Hf2BeBAs (P-4m2, tetragonal) by ML-r2SCAN → resistivity at 300 K 15.9 μΩ cm
Ba-Ni-Au compound BaNi3Au2 (P6/mmm, hexagonal) by ML-r2SCAN → resistivity at 300 K 23.7 μΩ cm
Mg2Ta5C6 (magnesium tantalum carbide) (R-3m, rhombohedral) by ML-r2SCAN → resistivity at 300 K 57 μΩ cm
Mn-Ru compound MnRu7 (P-6m2, hexagonal) by ML-r2SCAN → resistivity at 300 K 20.2 μΩ cm
La-Mg compound LaMg2 (P6_3/mmc, hexagonal) by ML-r2SCAN → resistivity at 300 K 119 μΩ cm
Ni3PtZn4 (Pmn21) by ML-r2SCAN → resistivity at 300 K 7.7 μΩ cm
Mo4Te3 (molybdenum telluride) (Pmm2, orthorhombic) by ML-r2SCAN → resistivity at 300 K 137 μΩ cm
La-Ta-Ir compound La4Ta3Ir (Pmm2, orthorhombic) by ML-r2SCAN → resistivity at 300 K 116 μΩ cm
Al-Mg compound AlMg2 (P6_3/mmc, hexagonal) by ML-r2SCAN → resistivity at 300 K 9.5 μΩ cm
La2Mn12P7 (lanthanum manganese phosphide) (P-3m1, trigonal) by ML-PBEsol with spin–orbit coupling → resistivity at 300 K 189 μΩ cm
Zr3Ta2Ti3N7 (R3) by ML-PBEsol → resistivity at 300 K 32.6 μΩ cm
Mg-Ti-Ni-Pd compound Mg8TiNiPd8 (P-6m2, hexagonal) by ML-r2SCAN → resistivity at 300 K 14.9 μΩ cm
Y-Mg-Ag-Pd compound Y10Mg6Ag3Pd (P-42m, tetragonal) by ML-r2SCAN → resistivity at 300 K 77 μΩ cm
Mn3CuGe2Mo3 (I4/mmm, tetragonal) by ML-r2SCAN → resistivity at 300 K 58 μΩ cm
CrV3N4 (chromium vanadium nitride) (P-6m2, hexagonal) by ML-r2SCAN → resistivity at 300 K 13.0 μΩ cm
Na3Ge2N4 (C2/m, monoclinic) by ML-PBEsol → resistivity at 300 K 51 μΩ cm
BaNiCuGe2 (barium nickel copper germanide) (I-4m2, tetragonal) by ML-r2SCAN → resistivity at 300 K 33.4 μΩ cm
Y3AlSi3 (yttrium aluminum silicide) (Imm2, orthorhombic) by ML-r2SCAN → resistivity at 300 K 32.7 μΩ cm
TiGe4Ir3Os4Ru4 (P4mm, tetragonal) by ML-r2SCAN → resistivity at 300 K 19.2 μΩ cm
TaCoSn (Pnma) by ML-r2SCAN → resistivity at 300 K 88 μΩ cm
ScIn3As8Rh20 (Fmm2, orthorhombic) by ML-r2SCAN → resistivity at 300 K 75 μΩ cm
ZrAs (zirconium arsenide) (Pm-3m, cubic) by ML-r2SCAN → resistivity at 300 K 55 μΩ cm
ScTaTi5WAu5C7 (R3m, rhombohedral) by ML-r2SCAN → resistivity at 300 K 40.9 μΩ cm
ScHf4N5 (Immm) by ML-PBEsol → resistivity at 300 K 12.7 μΩ cm